BaBeZnHgSe4 [C2/m] by ML-r2SCAN and r2SCAN+rVV10 -> static relative permittivity 15
Cs2Tl3F5 [C2/m] by ML-r2SCAN and HSE06 -> static relative permittivity 14
KTm(SO4)2 [P2_1/m] by ML-r2SCAN meta-GGA -> static relative permittivity 7
Hf3GeO8 [I-42m] by ML-HSE06 hybrid DFT -> static relative permittivity 23
MnH2P2O7 [C2/c] by ML-r2SCAN+U and HSE06 -> static relative permittivity 6.4
Bi2Sn2O7 [C2/m] by ML-r2SCAN meta-GGA -> static relative permittivity 23
BaZn2Pb3F18 [Pmn2_1] by ML-r2SCAN meta-GGA -> static relative permittivity 9
Sr4SnAs4 [P-43n] by ML-r2SCAN meta-GGA -> static relative permittivity 17
AgAl5Te8 [C2] by ML-r2SCAN and r2SCAN+rVV10 -> static relative permittivity 10
lanthanum orthotantalate [C2/c] by ML-HSE06 hybrid DFT -> static relative permittivity 22
Li3V3OSe2F12 [Cc] by ML-r2SCANh -> static relative permittivity 6.2
CaCu5RuV6O23 [P-1] by ML-r2SCAN+U and HSE06 -> static relative permittivity 12
Zr3Sc5Ta5Pb2O30 [Pmn21] by ML-r2SCAN meta-GGA -> static relative permittivity 43
LaIrF6 [P-31c] by ML-r2SCAN meta-GGA -> static relative permittivity 7
NpMoO4(OH)2 [P-1] by ML-r2SCAN meta-GGA -> static relative permittivity 16
MgB12C2 [I-4] by ML-r2SCAN meta-GGA -> static relative permittivity 11
NaLuZnWO6 [P2_1] by ML-r2SCAN meta-GGA -> static relative permittivity 20
AgAlAs4 [Pc] by ML-HSE06 hybrid DFT -> static relative permittivity 11
LuGa3O6 [P4_1] by ML-r2SCAN meta-GGA -> static relative permittivity 13
TiNb3O6 [R-3] by ML-r2SCAN+U -> static relative permittivity 21
Cs2HfMo3O12 [R32] by ML-r2SCAN+U, with HSE06's ε∞ -> static relative permittivity 9
Bi3WO6(GaO3) [P6_3] by ML-r2SCAN meta-GGA -> static relative permittivity 35
TiPoO4 [I4_1/a] by ML-r2SCAN meta-GGA -> static relative permittivity 91
zirconium(IV) molybdate [P-3m1] by ML-r2SCAN and r2SCAN+rVV10 -> static relative permittivity 12
Mg3Si5Cl6 [R3] by ML-r2SCANh -> static relative permittivity 7
Ba3Tl2O6 [I4/mmm] by ML-r2SCAN meta-GGA -> static relative permittivity 32
barium chromate(VI) [P2_1/c] by ML-r2SCAN meta-GGA -> static relative permittivity 10
SrAuO2 [C2/m] by ML-r2SCANh -> static relative permittivity 12
Sn7VO16 [R-3] by ML-r2SCAN meta-GGA -> static relative permittivity 19
GaGeTe3 [P-31m] by ML-r2SCAN+D4 -> static relative permittivity 25
Ag2BaO2 [C2/c] by ML-r2SCAN meta-GGA -> static relative permittivity 13
Sc2(SO4)3 [P42/mnm] by ML-r2SCAN meta-GGA -> static relative permittivity 7